Estimates from a network trained on simulations for known or invented materials (not first-principles results).

crystal; functional; remark; estimated Tauc-plot optical bandgap [eV]
amorphous Bi87Ge13 oxynitride with 63% N; ML-r²SCAN with HSE06's shift; "a learned potential made the glass; this method failed a lab check"; 1.94